Estimates for ideal, clean interfaces

According to estimated r2SCAN+rVV10, an orthorhombic RbO(011)/rhombohedral gallium fluoride (0001) junction has a work of separation per unit area of 0.84 J m⁻².
According to estimated r2SCAN+rVV10, a β′-NbRu(111)/tetragonal BaNb₇O₉(001) junction has a work of separation per unit area of 2.42 J m⁻².
At the estimated r2SCAN+rVV10 level, I4/mcm Zr2Ni(110) on P4/mmm MnIr(110) shows a work of separation per unit area of 4.45 J m⁻².
At the estimated r2SCAN+rVV10 level, R-3m RbTmS2(10-11) on P4/nmm LaCuOSe(101) shows a work of separation per unit area of 0.83 J m⁻².
According to estimated r2SCAN+rVV10, a fcc gold(110)/orthorhombic zirconium digermanide (010) junction has a work of separation per unit area of 2.41 J m⁻².
At the estimated r2SCAN+rVV10 level, a scandium(0001) coating on lanthanum phosphate (001) (remark: this method failed a lab check: a work of adhesion's change between two substrates) shows an interface separation energy of 1.46 J m⁻².
According to estimated r2SCAN+rVV10, a cubic germanium telluride (110)/orthorhombic scandium(III) telluride (001) junction has a work of separation per unit area of 0.8 J m⁻².
According to estimated r2SCAN+rVV10, a zinc-blende beryllium telluride (100)/tetragonal barium tungstate (001) junction has a work of separation per unit area of 1.17 J m⁻².
At the estimated r2SCAN+rVV10 level, an orthorhombic iridium monosilicide (011)/orthorhombic Y₄C₅(110) junction shows a work of separation per unit area of 2.37 J m⁻².
At the estimated r2SCAN+rVV10 level, R-3m NaHoS2(10-11) on Cmcm CaPtO3(110) shows a work of separation per unit area of 1.75 J m⁻².
At the estimated r2SCAN+rVV10 level, a hexagonal titanium(10-10)/orthorhombic IrGe(001) junction shows a work of separation per unit area of 4.6 J m⁻².
According to estimated r2SCAN+rVV10, a Cu₃Au(111) coating on aluminum fluoride (01−12) (remark: this method failed a lab check: a work of adhesion's change between two substrates) has an interface separation energy of 0.38 J m⁻².
According to estimated r2SCAN+rVV10, an anti-ThCr2Si2-type La₂BiO₂(103)/orthorhombic barium zinc oxysulfide (010) junction (remark: this method failed a lab check: work of separation) has a work of separation per unit area of 0.58 J m⁻².
According to estimated r2SCAN+rVV10, a fcc silver(110)/anti-ThCr2Si2-type La₂BiO₂(103) junction has a work of separation per unit area of 1.13 J m⁻².
According to estimated r2SCAN+rVV10, P63/mcm Zr5Si3(10-10) on P21/m Bi2In4S9(100) (remark: this method failed a lab check: work of separation) has a work of separation per unit area of 2.02 J m⁻².
At the estimated r2SCAN+rVV10 level, an orthorhombic scandium monosilicide (111)/orthorhombic nickel monosilicide (001) junction shows a work of separation per unit area of 2.83 J m⁻².